Estimates, from a fitted model

Columns: ML-estimated band gap [electronvolts]; ML-estimated Debye temperature [K]
Cu$_{8}$SnS$_{6}$, 1.24 269
RbSb(SeO$_{4}$)$_{2}$, 3.97 248
La12SiO20, 5.46 374
Ba$_{3}$Tm$_{2}$As$_{4}$O$_{16}$, 4.76 345
Hg$_{0.9}$Cd$_{0.1}$I$_{2}$, 2.53 93.9
Ca$_{8}$B$_{5}$O$_{15}$F, 6.59 512
AgGeIrSe$_{4}$, 0.89 197
Ca$_{2}$O$_{6}$PSc, 5.12 679
EuAg6Se2I4, 1.46 125
Nd$_{3}$AlCo$_{2}$Se$_{2}$O$_{6}$, 1.70 346
Li$_{2}$SrGeS$_{3.97}$O$_{0.03}$, 3.72 323
RbP$_{5}$Se$_{8}$, 2.06 162
P$_{3}$Rb$_{2}$Te$_{9}$, 1.17 120
Ce$_{8}$Sb$_{1.8}$Si$_{0.2}$S$_{15}$, 2.06 269
In2FeAs3O12, 2.84 394
In0.2Ga0.9As0.8P0.1, 1.26 309
Sn$_{0.4}$Ti$_{0.6}$Se$_{3}$, 0.76 207
KSn$_{2}$I$_{5}$, 2.31 117
Gd$_{2.98}$Pb$_{0.02}$Fe$_{5}$O$_{12}$ (#230), 2.06 497
HoNaSe$_{2}$, 3.11 246
BaGa0.16Al1.84B2O7, 5.95 413
Si$_{2}$Br$_{2}$O$_{3}$, 6.59 236
EuCdPSe$_{4}$, 2.27 183
Fe$_{2}$HfO$_{5}$ (#63), 2.01 476